Output of a DFT surrogate for known or invented materials:

compound & space group & theory & cohesive energy per atom [eV/atom] \\
\hline
Ca3P3PtSn2 & P-62m & ML-DFT (r2SCAN) & 4.06 \\
FeSi4As4 & P1 & ML-r2SCAN+rVV10 & 4.19 \\
CoMo & I4132 & ML-DFT (r2SCAN) & 5.07 \\
Y2Zn2RhAu2 & I-43m & ML-DFT (r2SCAN) & 4.02 \\